Estimated by a model fitted to DFT

[ML-predicted r²SCAN+rVV10] ZrGe2 (010) [Cmcm]/Ir3Ge7 (100) [Im-3m] interface: work of separation = 2.7 J/m²
[ML-predicted r²SCAN+rVV10] PdF4 (100) [Fdd2]/AgCoO2 (0001) [P63/mmc] interface: work of separation = 2.6 J/m²
[ML-predicted r²SCAN+rVV10] Ni3B (011) [Pnma]/Ca2Ge (011) [Pnma] interface (remark: this method failed a lab check: work of separation): work of separation = 2.7 J/m²
[ML-predicted r²SCAN+rVV10] NiGe (001) [Pnma]/Li2S (111) [Fm-3m] interface (remark: this method failed a lab check: work of separation): work of separation = 0.6 J/m²
[ML-predicted r²SCAN+rVV10] Fm-3m GeTe(100) on Pnnm CaCl2(100): work of separation = 0.3 J/m²
[ML-predicted r²SCAN+rVV10] TaN (10-10) [P-6m2]/CdZnTe2 (100) [P-4m2] [zincblende (110)] interface (remark: this method failed a lab check: work of separation): work of separation = 0.4 J/m²
[ML-predicted r²SCAN+rVV10] Re(0001) on Y-ended YB2(11−21) (aluminium diboride structure) (remark: this method has passed no lab check, and failed one on pairs that react): work of separation = 2.6 J/m²
[ML-predicted r²SCAN+rVV10] CuZn(110) on Ti2N(110) (anti-rutile structure) (remark: this method has passed no lab check, and failed one on pairs that react): work of separation = 2.9 J/m²
[ML-predicted r²SCAN+rVV10] C2/m Hf2Te(001) on Pm-3m HoHg(100): work of separation = 1.9 J/m²
[ML-predicted r²SCAN+rVV10] K (100) [Im-3m]/Cr (100) [Im-3m] interface: work of separation = 0.6 J/m²
[ML-predicted r²SCAN+rVV10] TaB2 (0001) [P6/mmm]/Sc3InN (100) [Pm-3m] interface: work of separation = 3.8 J/m²
[ML-predicted r²SCAN+rVV10] Hf3Si2 (111) [P4/mbm]/Gd2BiO2 (001) [I4/mmm] interface: work of separation = 2.7 J/m²